Machine-learning estimates, not calculations

surrogate r2SCAN+rVV10 predicts that TaN(11$\bar{2}$0) (P$\bar{6}$2m) on Ba$_2$Nb$_5$O$_9$(001) (P4/mmm) has an ideal work of separation (W$_{sep}$) of 2.01 J/m^2. surrogate r2SCAN+rVV10 predicts that Pnma Cr3C2(001) on Pa-3 CuS2(110) has an ideal work of separation (W$_{sep}$) of 3.67 J/m^2. surrogate r2SCAN+rVV10 gives Fm-3m Co(111) on Fm-3m Ca(111) an ideal work of separation (W$_{sep}$) of 2.57 J/m^2. surrogate r2SCAN+rVV10 predicts that InP(100) (F$\bar{4}$3m) on Ba$_2$SnO$_4$(001) (I4/mmm) has an ideal work of separation (W$_{sep}$) of 0.93 J/m^2. surrogate r2SCAN+rVV10 gives MgAg(100) (Pm$\bar{3}$m) on BaMg$_2$P$_2$(0001) (P$\bar{3}$m1) (remark: this method failed a lab check: work of separation) an ideal work of separation (W$_{sep}$) of 1.19 J/m^2. surrogate r2SCAN+rVV10 gives C2/c Cu6Sn5(001) on Fm-3m Ir(111) an ideal work of separation (W$_{sep}$) of 3.31 J/m^2. surrogate r2SCAN+rVV10 gives Y$_4$C$_5$(100) (Pbam) on MgI$_2$(0001) (P$\bar{3}$m1) (remark: this method failed a lab check: work of separation) an ideal work of separation (W$_{sep}$) of 0.39 J/m^2. surrogate r2SCAN+rVV10 predicts that F-43m NbFeSb(110) on Pm-3m CsCl(100) has an ideal work of separation (W$_{sep}$) of 0.91 J/m^2.